Estimates for ideal, clean interfaces

| compound | theory | remark | ideal work of separation [J/m^2] |
|---|---|---|---|
| Pnma Fe3C(010) on P63/mmc TaS2(0001) | surrogate r2SCAN+rVV10 | - | 2.3 |
| ZnPdF<sub>6</sub> (0001) covered by β-Co (111) | surrogate r2SCAN+rVV10 | this method failed a lab check: work of separation | 2.56 |
| P213 PtAl(100) on Pnma Co2Si(001) | surrogate r2SCAN+rVV10 | - | 3.2 |
| CaAg (010) covered by CoGa (110) | surrogate r2SCAN+rVV10 | - | 1.94 |
| NdGaO<sub>3</sub> (100) covered by MgPd (110) | surrogate r2SCAN+rVV10 | this method failed a lab check: work of separation | 1.77 |
| R-3m PtCoO2(11-20) on Fm-3m Xe(100) | surrogate r2SCAN+rVV10 | this method failed a lab check: work of separation | 0.31 |
| Ru (0001) covered by ZrTe<sub>2</sub> (0001) | surrogate r2SCAN+rVV10 | - | 1.54 |
| Nd<sub>2</sub>O<sub>3</sub> (01-11) covered by Bi<sub>4</sub>Se<sub>3</sub> (0001) | surrogate r2SCAN+rVV10 | this method failed a lab check: work of separation | 0.51 |
| P4bm Ba2TiSi2O8(100) on P41212 SiO2(101) | surrogate r2SCAN+rVV10 | - | 2.66 |
| CuInSe<sub>2</sub> (101) covered by Mo<sub>2</sub>C (010) | surrogate r2SCAN+rVV10 | this method failed a lab check: work of separation | 2.38 |
| IrGe<sub>4</sub> (0001) covered by Sc<sub>3</sub>InN (110) | surrogate r2SCAN+rVV10 | - | 2.68 |
| P4/mbm Hf3Ge2(100) on P21/c TaON(100) | surrogate r2SCAN+rVV10 | this method failed a lab check: work of separation | 2.68 |
| TaN (10−11) (ε-TaN type) covered by Tl (0001) | surrogate r2SCAN+rVV10 | this method has passed no lab check, and failed one on pairs that react | 1.39 |
| LiZn (100) covered by LaS (100) | surrogate r2SCAN+rVV10 | - | 1.2 |
| Fm-3m LaMg3(111) on R-3c Ti2O3(0001) | surrogate r2SCAN+rVV10 | - | 2.61 |
| W<sub>2</sub>B (211) covered by β-Co (100) | surrogate r2SCAN+rVV10 | - | 5.03 |